Estimates, from a fitted model

IIRC the ML-estimated second-order elastic constant C44 of CaCo2 is around 38.2 GPa.

Property summary for Ba3FeNb2O9: ML-estimated C_44, 59 GPa.